Rough figures, taken from calculations and perturbed at random.

We report the approximate r²SCAN+rVV10 work of separation for NbAs(101)/Lu(0001) as about 3.37 J/m².
Approximate r²SCAN+rVV10 puts the work of separation for V2AlC(0001)/monoclinic MoTe2(001) at about 1.96 J/m².
As for P-4m2 AlGaAs2(001) [zincblende (100)] on P4/nmm AgLaOS(001), the work of separation with approximate r²SCAN+rVV10 comes out at 2.13 J/m².
Next is MoP2(111)/YPd3(110), where approximate r²SCAN+rVV10 puts the work of separation at 3.1 J/m².
